Estimates from a network trained on simulations for real and hypothetical materials (not first-principles results)

Calculations on RaBaAlNbO6 (space group F-43m) with ML-DFT (r2SCAN) yield a predicted energy band gap of 3.4 eV. Calculations on In3Nb3O6(BO3)2 (space group P-62m) with ML-hybrid DFT (HSE06) yield an ε∞ of 5.5. With ML-DFT (r2SCAN), we obtain for the (111) Zr3MoZn4 surface (space group Cmmm) a surface energy per unit area of 1.9 J m⁻². With ML-r²SCAN with HSE06 band edges, we obtain for N incorporated on the O sublattice in lithium phosphate (space group Pmn21) (at the allowed chemical potentials that minimize its formation energy) (remark: further charges may be stable) a formation energy with the Fermi level at midgap of 1.6 eV. Calculations on Ba2In6Ge3 (space group P-62m) with ML-DFT (r2SCAN) yield a predicted energy band gap of 0.0 eV. Calculations on FeGeF6 (space group P-1) with ML-hybrid DFT (HSE06) yield an ε∞ of 2.1. Calculations on Zr8N7 (space group P4/mmm) with ML-DFT (PBEsol) yield a bulk modulus of 244 GPa. With ML-RPBE, we obtain for the (10-14) Ba2SrCa9Ni3 surface (space group R3m) an E_ads(C) from RPBE of 2.3 eV. Calculations on the Ga–Cu antisite pair in Ga2CuAsS4 (space group I-4) (charge: 0) with ML-DFT (r2SCAN) yield a site-exchange energy for two neighboring atoms of 0.8 eV. With ML-DFT (r2SCAN), we obtain for Mg2Sb7As (space group Fm-3m) a predicted energy band gap of 0.0 eV. Calculations on LaSb15As7S10 (space group P1) with ML-vdW-DF-cx yield a ΔHf of -0.2 eV per atom. Calculations on Al3Sc (111) on a FeB-type ZrSi (111) substrate with ML-r²SCAN+rVV10 (remark: this method failed a lab check) yield a work of interfacial separation per unit area of 2.4 J m⁻². With ML-DFT (r2SCAN), we obtain for CuHgSbSe3 (space group Cc) an electronic contribution to the dielectric constant from r2SCAN of 14. With ML-r²SCAN+rVV10, we obtain for BL NbSe2Te2 (remark: this method failed a lab check) a separation work of 0.31 J m⁻². With ML-r²SCAN+rVV10 with HSE06 band edges, we obtain for Sb incorporated on the Te sublattice in RbNaTe (space group P4/nmm) (remark: further charges may be stable) a transition level ε(+1/0) measured from the VBM of 0.4 eV. With ML-r²SCAN+rVV10, we obtain for Pt (001) on a β-NaFeO2-type MgSiN2 (010) substrate (remark: this method failed a lab check) a work of interfacial separation per unit area of 2.3 J m⁻². With ML-r²SCAN+rVV10 with HSE06 band edges, we obtain for a film of tetragonal SnO2 (110) on tetragonal BaTiO3 (110) a valence band offset ΔEv (positive if lower in the substrate) of -0.5 eV. With ML-DFT (r2SCAN), we obtain for Rb2Ca2Re2Sb2O15 (space group P21) (T = 300 K) an isotopically pure lattice thermal conductivity of 0.9 W/mK. With ML-HSE06+D3, we obtain for Ag4In2Se5 (space group Pna21) a predicted energy band gap of 0.9 eV. With ML-DFT (r2SCAN), we obtain for a neutral Ta vacancy in ordered Nb0.25Ta0.75B (space group P63/m) (in the tantalum-rich limit) a formation energy E_f of 4.4 eV. With ML-DFT (r2SCAN), we obtain for Sc2Ag4OsRuO10 (space group P1) a bulk modulus of 142 GPa. Calculations on InITe2 (space group P63mc) with ML-r²SCAN+rVV10 yield a shear modulus of 10 GPa. Calculations on Ru2WMg (space group Fm-3m) with ML-r²SCAN+rVV10 yield a ΔHf of -0.2 eV per atom. With ML-r²SCAN+rVV10 with HSE06 band edges, we obtain for Os(0001) on MgF2(100) (rutile structure) a barrier height ΦBn of 3.2 eV.